Machine-learning estimates, not calculations

Compound	Symmetry	System	Functional	Remark	Result
zinc-blende GaSb	-	P on Ga moving with a neighbouring V_Ga, q = +1	estimated HSE06	-	kinetic barrier to long-range diffusion 2.18 eV
diamond (C)	-	nearest-neighbor pair of interstitial Mn and Sn on the C site	estimated HSE06	shallow levels aren't counted	ε(+2/+1) above the valence band maximum 1.76 eV
beta-Si3N4	P63/m	C on N's site next to interstitial Li	ML-predicted HSE06	shallow levels aren't counted	ε(+2/+1) − E_V 0.38 eV
aluminum nitride (AlN)	-	O dopant on a N site neighboring a vanadium interstitial	ML-estimated HSE06	-	binding energy for EF at the VBM (> 0 is attractive) -1.89 eV
diamond cubic Si	Fd-3m	Ca-on-Si substitution as a nearest neighbour of Ge at a site normally held by Si	estimated HSE06	-	complex binding energy for total charge 0 0.28 eV
4H-SiC	-	complex of Be at a Si site and a Mn atom at an interstitial site	ML-predicted HSE06	shallow levels aren't counted	ε(0/-1) referenced to the valence band edge 1.95 eV
zinc-blende GaAs	-	one Sr atom in place of a host Ga atom and a single Sn atom replacing Ga on neighbouring sites	ML-predicted HSE06	-	binding energy of the complex formed via Sn_Ga(+1) + Sr_Ga(-1) → Sn_Ga–Sr_Ga(0) 0.27 eV
monoclinic HfO2	-	Cu_Hf substitution paired with fluorine on the oxygen site	surrogate HSE06	-	binding energy evaluated at mid-gap 1.13 eV
α-quartz silica	P3221, No. 154	vanadium interstitial complexed with a silicon monovacancy	ML-estimated HSE06	shallow levels aren't counted	(2+/+) thermodynamic transition level above the valence band edge 0.58 eV
α-Al2O3	-	nearest-neighbor pair of an extra, interstitial hydrogen atom and substitutional scandium on the aluminum sublattice	ML-predicted HSE06	-	binding energy evaluated at the conduction band's bottom 0.57 eV
h-BN	P63/mmc	Ca_B-Si_B complex	ML-HSE06	shallow levels aren't counted	thermodynamic charge transition level (-1/-2) from the valence band 4.52 eV
hexagonal La2O3	P-3m1	nearest-neighbor pair of Zn in place of one La atom and Al substituting for La	surrogate HSE06	-	neutral complex dissociation energy 0.33 eV